Surrogate-model predictions

compound	theory	remark	interfacial work of separation [J m⁻²]
Fm-3m Au(110) on Pbcm TlF(100)	estimated r²SCAN+rVV10	this method failed a lab check: work of separation	0.73
Fd-3m LaRh2(110) on Pm-3m K3OI(110)	estimated r²SCAN+rVV10	this method failed a lab check: work of separation	1.16